# Learned estimates of DFT results for real and hypothetical materials

Q: What does ML-r²SCAN+rVV10 with HSE06 band edges give for I-42d MgSiAs2(001) on P-3m1 La2O3(01-11)?
A: The VBO (MgSiAs₂ − La₂O₃) is 2.28 eV.

Task: estimate the ML-r²SCAN+rVV10 with HSE06 band edges result for PbTe (100) [Fm3̄m] grown on SiGe (110) [F4̄3m].
Answer: VBO (PbTe − SiGe) -0.41 eV

Q: What does ML-r²SCAN+rVV10 with HSE06 band edges give for RbLuSe₂ (101̄4) [R3̄m] grown on GaAs (100) [F4̄3m]?
A: The VBO (RbLuSe₂ − GaAs) is -1.11 eV.

Task: estimate the ML-r²SCAN+rVV10 with HSE06 band edges result for SiO₂ (101̄0) [P3₂21] grown on MgO₂H₂ (0001) [P3̄m1].
Answer: VBO (SiO₂ − MgO₂H₂) -0.23 eV

Task: estimate the ML-r²SCAN+rVV10 with HSE06 band edges result for RuS₂ (100) [Pa3̄] grown on Ge₂As₂Te₅ (0001) [P3̄m1].
Answer: VBO (RuS₂ − Ge₂As₂Te₅) -0.94 eV

Q: What does ML-r²SCAN+rVV10 with HSE06 band edges give for C2/m ZnV2O6(201) on Ibam SiS2(010)?
A: The VBO (ZnV₂O₆ − SiS₂) is -2.07 eV.

Q: What does ML-r²SCAN+rVV10 with HSE06 band edges give for HfS₃ (001) [P2₁/m] grown on AgAlSe₂ (101) [I4̄2d]?
A: The VBO (HfS₃ − AgAlSe₂) is -0.79 eV.

Task: estimate the ML-r²SCAN+rVV10 with HSE06 band edges result for Ca₂Ga₂O₅ (010) [Ima2] grown on BeO (0001)A [P6₃mc].
Answer: VBO (Ca₂Ga₂O₅ − BeO) 1.45 eV

Task: estimate the ML-r²SCAN+rVV10 with HSE06 band edges result for CdSnAs₂ (101) [I4̄2d] grown on CaS (100) [Fm3̄m], fit 2.
Answer: VBO (CdSnAs₂ − CaS) 1.40 eV

Task: estimate the ML-r²SCAN+rVV10 with HSE06 band edges result for YN (100) [Fm3̄m] grown on PbSe (110) [Fm3̄m].
Answer: VBO (YN − PbSe) -0.28 eV

Task: estimate the ML-r²SCAN+rVV10 with HSE06 band edges result for CaCN₂ (112̄0) [R3̄m] grown on Bi₂GeTe₄ (0001) [R3̄m].
Answer: VBO (CaCN₂ − Bi₂GeTe₄) -0.26 eV

Task: estimate the ML-r²SCAN+rVV10 with HSE06 band edges result for LaAlO₃ (110) [Pm3̄m] grown on KMgH₃ (100) [Pm3̄m].
Answer: VBO (LaAlO₃ − KMgH₃) -1.86 eV

Task: estimate the ML-r²SCAN+rVV10 with HSE06 band edges result for Bi₂GeTe₄ (0001) [R3̄m] grown on HfO₂ (001) [P4₂/nmc], fit 2.
Answer: VBO (Bi₂GeTe₄ − HfO₂) 3.69 eV

Task: estimate the ML-r²SCAN+rVV10 with HSE06 band edges result for I-42d ZnGeAs2(110) on P21/c ZrO2(111).
Answer: VBO (ZnGeAs₂ − ZrO₂) 3.42 eV

Task: estimate the ML-r²SCAN+rVV10 with HSE06 band edges result for Pbam Bi2Al4O9(001) on Fdd2 Au2O3(110).
Answer: VBO (Bi₂Al₄O₉ − Au₂O₃) -0.29 eV

Task: estimate the ML-r²SCAN+rVV10 with HSE06 band edges result for GeTe (110) [Fm3̄m] grown on AgBr (110) [Fm3̄m], fit 2.
Answer: VBO (GeTe − AgBr) 1.36 eV